{"formula": "Sr₃Ba₂Te₅P₅", "sg": "Immm", "xc": "ML-r2SCAN", "plasma frequency [eV]": 2.47}
{"formula": "Au₄La₂Ba", "sg": "Immm", "xc": "ML-r2SCAN", "plasma frequency [eV]": 3.40}
{"formula": "NbBaS₃", "sg": "P6₃/mmc", "xc": "ML-r²SCAN, from the Fermi surface", "direction-averaged plasma frequency [eV]": 2.23}
{"formula": "CuMn₂Zr₂", "sg": "P6/mmm", "xc": "ML-r2SCAN", "plasma frequency [eV]": 2.52}
{"formula": "Sn₂Tl₃Ti₁₅N₅", "sg": "P2/m", "xc": "ML-r²SCAN, from the Fermi surface", "direction-averaged plasma frequency [eV]": 1.93}
{"formula": "Ta2AlSi", "sg": "Pmmn", "xc": "ML-r2SCAN", "plasma frequency [eV]": 4.27}
{"formula": "SnInZr₆", "sg": "P4/mmm", "xc": "ML-r2SCAN", "plasma frequency [eV]": 3.35}
{"formula": "PtMg₃Y₃Si₂", "sg": "P6̄2m", "xc": "ML-r2SCAN", "plasma frequency [eV]": 2.48}
{"formula": "Hf2AlAs3", "sg": "P-4m2", "xc": "ML-r2SCAN", "plasma frequency [eV]": 4.17}
{"formula": "Cu₈LaBaAs₄", "sg": "P4mm", "xc": "ML-r2SCAN", "plasma frequency [eV]": 3.22}
{"formula": "Ni₈CrSi₂", "sg": "Immm", "xc": "ML-r2SCAN", "plasma frequency [eV]": 2.45}
{"formula": "ScYPd₆Ca₂", "sg": "C2/m", "xc": "ML-r2SCAN", "plasma frequency [eV]": 3.60}
{"formula": "Pd9Au2Sb", "sg": "P-1", "xc": "ML-r2SCAN", "plasma frequency [eV]": 3.79}
{"formula": "RhRuTi₂", "sg": "Fm3̄m", "xc": "ML-r2SCAN", "plasma frequency [eV]": 4.69}
{"formula": "FeBa₂Sb₅", "sg": "Cmcm", "xc": "ML-r2SCAN", "plasma frequency [eV]": 2.10}
{"formula": "Al₃La₂Ge", "sg": "R3̄m", "xc": "ML-r2SCAN", "plasma frequency [eV]": 3.89}
{"formula": "Ir₂Mg₃", "sg": "I4/mmm", "xc": "ML-r2SCAN", "plasma frequency [eV]": 4.98}
{"formula": "AlRhZr₄", "sg": "I422", "xc": "ML-r2SCAN", "plasma frequency [eV]": 2.83}
{"formula": "GaCoHf₄", "sg": "P4/mcc", "xc": "ML-r2SCAN", "plasma frequency [eV]": 2.63}
{"formula": "Ba₂Mg₂Ca₃Si₄", "sg": "Immm", "xc": "ML-r2SCAN", "plasma frequency [eV]": 0.94}
{"formula": "RuMgY₂", "sg": "P4/mmm", "xc": "ML-r2SCAN", "plasma frequency [eV]": 4.01}
{"formula": "SnRhMg₃", "sg": "Cmcm", "xc": "ML-r2SCAN", "plasma frequency [eV]": 4.34}
{"formula": "Pt₂Mg₇Ba₃", "sg": "R3̄m", "xc": "ML-r2SCAN", "plasma frequency [eV]": 2.92}
{"formula": "Al₅AuLa", "sg": "P4/mmm", "xc": "ML-r2SCAN", "plasma frequency [eV]": 5.14}